Machine-learning estimates, not calculations

At the ML-r2SCAN+rVV10 level, a film of TlErS2 (0001) on BAs (111)B shows a separation work of 0.3 J/m².
According to ML-r2SCAN+rVV10, P2/c InTaO4(010) on Pnma Ca2Si(001) has a separation work of 1.84 J/m².
According to ML-r2SCAN+rVV10, a film of LaPb3 (100) on FeSi (100) (remark: this method failed a lab check: work of separation) has a separation work of 2.3 J/m².
At the ML-r2SCAN+rVV10 level, a film of Y2BiO2 (103) on HfC (100) shows a separation work of 1.49 J/m².
At the ML-r2SCAN+rVV10 level, TiAl(101) on Si-ended RuSi(111) (caesium chloride structure) (remark: this method has passed no lab check, and failed one on pairs that react) shows an ideal work of separation (W_sep) of 3.29 J/m².
According to ML-r2SCAN+rVV10, a film of Pd (110) on CoSi (100) has a separation work of 3.93 J/m².
At the ML-r2SCAN+rVV10 level, a film of MgF2 (100) on ScN (100) shows a separation work of 0.47 J/m².
At the ML-r2SCAN+rVV10 level, a film of CoGe (001) on Li (100) shows a separation work of 2.44 J/m².